Surrogate-model predictions

compound  system  method  result
h-boron nitride  Si–Lu complex (Si_B–Lu_B)  ML-estimated HSE06 hybrid DFT  binding energy (positive if they attract) (Lu_B(0) + Si_B(+1) → Lu_B–Si_B(+1)) 0.51 eV
4H-silicon carbide  diffusion of Si-site Nb via Si vacancies, -2 charge state  surrogate r2SCAN meta-GGA  migration barrier 3.43 eV